Estimates, from a fitted model

# ML-estimated C12 [GPa]; ML-estimated thermal conductivity k [W/(m K)]; ML-estimated Debye temperature [kelvin]
Fe0.07Mg0.93: 24 31.3 390
Kr0.97Zn0.03: 3.0 2.69 77
Mg1.81Bi0.19O: 63 11.9 520
Cu2GaMn: 100 47.5 300
HoH0.8O1.2: 74 4.28 400
Ni3.04Al0.8448Co0.0352Ta0.08: 150 21.8 470
Tl3AsS0.3Se2.7: 14 0.312 110
Br6Rb2Se: 12 0.56 140
Fe4.4Nb8.6: 140 18.4 390
AuPt: 200 124 210
La8O3: 38 11.4 210
KCsCl2: 7.9 1.38 180
ClBr: 5.2 1.24 130
Ba0.08Nd1.92CuO4: 110 3.97 400
PbMg0.3Sb0.7S3 (Pm-3m, no. 221): 24 0.65 210
SiF2: 9 4.02 250
Zr0.82Y0.18O1.909: 120 2.05 550
Ti2BiHoO7: 100 1.19 430
S0.02Se0.98: 6.5 1.22 150
Cu2AlSc: 90 38.4 380
Ni2.22Au1.08Sn0.679Bi0.021 (Pm-3m, no. 221): 140 23.5 250
ZnBrF: 29 1.93 220
TiNbMo: 130 28.3 340
Re3P7: 100 17.6 560